Estimates from a network trained on simulations for materials that may not exist (not first-principles results).

ML-r2SCAN + spin-orbit coupling run on Eu5(BO3)3F (Pnma) finished: valence-band spin splitting = 0.0 meV
ML-r2SCAN + spin-orbit coupling run on Ag5CaTaP4 (Fddd) finished: valence-band spin splitting = 0.0 meV